Properties predicted by machine learning for possibly hypothetical materials:

With ML-r²SCAN with HSE06 band edges, we obtain for a film of Nb on β-Ga₂O₃(100) (remark: this method failed a lab check) a φ_Bn of 0.23 eV.
With ML-r²SCAN with HSE06 band edges, we obtain for a film of PtGe₂ on Si(100) (remark: this method failed a lab check) a φ_Bn of 0.72 eV.
With ML-r²SCAN with HSE06 band edges, we obtain for a film of La on c-BN(110) (remark: this method failed a lab check) a φ_Bn of 2.59 eV.
With ML-r²SCAN with HSE06 band edges, we obtain for a film of Pd₂As on GaN(0001̄) (remark: this method failed a lab check) a φ_Bn of 2.19 eV.